{"compound": "Ag2Li2GeS4", "space_group": "I-42m", "method": "ML-r2SCAN", "total infrared intensity [km/mol]": 2710}
{"compound": "rhombohedral Sr6LaYMg6Zn10", "space_group": "R-3m, rhombohedral", "method": "ML-r2SCAN", "hyperbolic window width [eV]": 0.000}
{"compound": "orthorhombic BiSn2Te3", "space_group": "Immm, orthorhombic", "method": "ML-r2SCAN+rVV10", "Im ε_inter at ħω = 0.75 eV": 39.6}
{"compound": "Ca2Mg2Sn", "space_group": "Cmmm", "method": "ML-r2SCAN", "resistivity–mean free path product along the best axis [×10⁻¹⁶ Ω m²]": 14.8}
{"compound": "rhombohedral TmHf3Fe8", "space_group": "R3m, rhombohedral", "method": "ML-r2SCAN", "C12 [GPa]": 85}
{"compound": "monoclinic Ca6SbTe2I3", "space_group": "C2/m, monoclinic", "method": "ML-HSE06", "estimated band gap with SOC [eV]": 0.41}
{"compound": "Zn4Si2Mo5Ir5Au", "space_group": "Amm2", "method": "ML-r2SCAN", "reflectance (λ = 550 nm) [%]": 58.1}
{"compound": "tetragonal AgInGeSe4", "space_group": "I-4, tetragonal", "method": "ML-r2SCAN", "max. energy harvesting FoM [GPa]": 0.52}
{"compound": "trigonal Yb9Bi2F6", "space_group": "P-31m, trigonal", "method": "ML-r2SCAN+rVV10", "magnetization M [Bohr magnetons per atom]": 0.000}
{"compound": "tetragonal Sr3Ca6La3Zn4N4", "space_group": "P4mm, tetragonal", "method": "ML-r2SCAN+rVV10", "ρ [g/cm³]": 4.11}
{"compound": "tetragonal Hf2Ni3Ge", "space_group": "P4mm, tetragonal", "method": "ML-r2SCAN", "C33 [GPa]": 254}
{"compound": "tetragonal Ag6TaNbTe8", "space_group": "P-4m2, tetragonal", "method": "ML-r2SCAN with spin–orbit coupling", "bandgap (r2SCAN, SOC included) [eV]": 1.09}
{"compound": "LaNi4Sn", "space_group": "F-43m", "method": "ML-r2SCAN", "Js [T]": 0.053}
{"compound": "hexagonal SrGaSi", "space_group": "P63/mmc, hexagonal", "method": "ML-r2SCAN", "bulk modulus (K) [GPa]": 55}
{"compound": "monoclinic copper(II) metaphosphate", "space_group": "C2/m, monoclinic", "system": "neutral Cu vacancy, copper-rich environment", "method": "ML-r2SCAN", "formation energy of the unrelaxed defect [eV]": 5.7}
{"compound": "Tm2O2S", "space_group": "Cmc21", "method": "ML-r2SCAN+rVV10 and r2SCAN", "largest longitudinal piezoelectric voltage constant [mV m/N]": 51}